Approximate values: calculated results with some random noise added.

The approximate hybrid DFT (HSE06) data give the shift in band alignment of In<sub>0.5</sub>Ga<sub>0.5</sub>P with respect to GaAs for Bi_As or Bi_P at the In<sub>0.5</sub>Ga<sub>0.5</sub>P/GaAs(001) interface (1.56·10¹⁴ at./cm²) as about 0.01 eV.
For In_Al or In_Ga at the Al<sub>0.25</sub>Ga<sub>0.75</sub>As/GaAs(001) interface (1.56·10¹⁴ at./cm²), approximate hybrid DFT (HSE06) gives the shift in band alignment of Al<sub>0.25</sub>Ga<sub>0.75</sub>As with respect to GaAs as about 0.0 eV.
The shift in band alignment of GaP with respect to silicon obtained with approximate hybrid DFT (HSE06) for N in place of Si at the interface of GaP on Si(001) (1.69×10¹⁴ per cm²) (remark: another sort of site lies lower) is about -0.02 eV.
With exchange and correlation described by approximate DFT (r2SCAN), the shift in band alignment of In<sub>0.5</sub>Al<sub>0.5</sub>As with respect to In<sub>0.5</sub>Ga<sub>0.5</sub>As for P in place of As at the interface of In0.5Al0.5As on In0.5Ga0.5As(001) (1.44×10¹⁴ per cm²) is about 0.00 eV.
[approximate DFT (r2SCAN)] The shift in band alignment of GaAs with respect to germanium for Se substituting for Ge at the interface between GaAs and the Ge(110) substrate (1.46·10¹⁴ at./cm²) is 0.36 eV.
In approximate hybrid DFT (HSE06), the shift in band alignment of AlAs with respect to GaAs associated with substitutional Sb on the As site at the AlAs/GaAs(001) interface (1.56·10¹⁴ at./cm²) is 0.0 eV.
The approximate hybrid DFT (HSE06) number for the shift in band alignment of GaAs with respect to germanium of O as an interstitial at the interface of GaAs on Ge(110) (1.46×10¹⁴ per cm²) is 0.1 eV.
Next is In_Al or In_Ga at the Al<sub>0.5</sub>Ga<sub>0.5</sub>As/GaAs(001) interface (0.78·10¹⁴ at./cm²), where approximate DFT (r2SCAN) puts the shift in band alignment of Al<sub>0.5</sub>Ga<sub>0.5</sub>As with respect to GaAs at about 0.0 eV.
We consider N_As or N_P at the In<sub>0.5</sub>Ga<sub>0.5</sub>P/GaAs(001) interface (1.56·10¹⁴ at./cm²), for which the approximate DFT (r2SCAN) shift in band alignment of In<sub>0.5</sub>Ga<sub>0.5</sub>P with respect to GaAs is 0.02 eV.
Applied to InAs on GaSb(001) with Cl incorporated interstitially at the interface (1.33·10¹⁴ at./cm²), approximate DFT (r2SCAN) gives the shift in band alignment of InAs with respect to GaSb as about 0.16 eV.
Next is interfacial O_i in Si<sub>0.5</sub>Ge<sub>0.5</sub>/Si(001) (0.84·10¹⁴ at./cm²) (remark: the alloy is an ordered stand-in), where approximate DFT (r2SCAN) puts the shift in band alignment of Si<sub>0.5</sub>Ge<sub>0.5</sub> with respect to silicon at 0.01 eV.
Turning to tin occupying Ge or Si lattice sites at the interface of Si<sub>0.75</sub>Ge<sub>0.25</sub> on (110)-oriented silicon (0.6·10¹⁴ at./cm²) (remark: the alloy is an ordered stand-in), the approximate DFT (r2SCAN) shift in band alignment of Si<sub>0.75</sub>Ge<sub>0.25</sub> with respect to silicon amounts to about 0.0 eV.
Approximate hybrid DFT (HSE06) | Al_Ga or Al_In at the In<sub>0.25</sub>Ga<sub>0.75</sub>N/GaN(0001) interface (2.85·10¹⁴ at./cm²) | shift in band alignment of In<sub>0.25</sub>Ga<sub>0.75</sub>N with respect to GaN | 0.03 eV
Entry for C substituting for Ge at the interface between GaAs and the Ge(001) substrate (1.55·10¹⁴ at./cm²): approximate DFT (r2SCAN) shift in band alignment of GaAs with respect to germanium = 0.1 eV.
